{"compound": "CuGa2 on ZnS(110)", "method": "ML-r2SCAN meta-GGA", "interface energy [J/m^2]": 0.7}
{"compound": "Tl2Ni2O7(121) surface", "space_group": "Imma, No. 74", "system": "from the bulk band edges", "method": "ML-HSE06 hybrid DFT", "ionisation energy [eV]": 7.3}
{"compound": "rubidium tantalate (RbTaO3)", "space_group": "Pmm2, No. 25", "method": "ML-r2SCAN meta-GGA", "remark": "without LO-TO splitting", "highest optical phonon frequency at Γ [cm^-1]": 798}
{"compound": "NiPa2O6", "space_group": "P42/mnm, No. 136", "system": "neutral point defect V(O), O-rich", "method": "ML-r2SCAN+U", "ΔEf [eV]": 5.9}
{"compound": "KLiZnP2O7", "space_group": "C2221", "method": "ML-r2SCAN meta-GGA", "hole effective mass [m₀]": 6}
{"compound": "largely disordered PtTi–a-Al2O3 interface, with 4.5 interfacial O atoms per nm²", "method": "ML-r2SCAN meta-GGA", "remark": "a learned potential made the glass", "work of separation with slabs frozen at the interface geometry [J/m^2]": 3.2}
{"compound": "Hf4Cd2S", "space_group": "C2/m, No. 12", "method": "ML-r2SCAN meta-GGA", "plasma energy ħω_p [eV]": 3.4}
{"compound": "Os2TaGa", "space_group": "Fm-3m, No. 225", "method": "ML-r2SCAN meta-GGA", "plasma energy ħω_p [eV]": 1.4}
{"compound": "magnesium selenide (MgSe)", "space_group": "Fm-3m, No. 225", "system": "point defect F(Se), in the growth that favours it most", "method": "ML-r2SCAN with HSE06 band edges", "remark": "further charges may be stable", "defect formation energy with EF halfway between the VBM and CBM [eV]": 0.4}
{"compound": "Th2Ta6O19", "space_group": "P63/mcm, No. 193", "method": "ML-r2SCAN meta-GGA", "bulk modulus B0 [GPa]": 182}
{"compound": "Li2WTe4O12", "space_group": "C2/c, No. 15", "system": "neutral point defect V(Te), Te-rich", "method": "ML-r2SCAN+rVV10", "ΔEf [eV]": 5.5}
{"compound": "hexagonal CaAgAs(10-10) with a CrB-type TaB(010) overlayer", "method": "ML-r2SCAN+rVV10 with HSE06 band edges", "remark": "this method failed a lab check", "n-type Schottky barrier height [eV]": -0.1}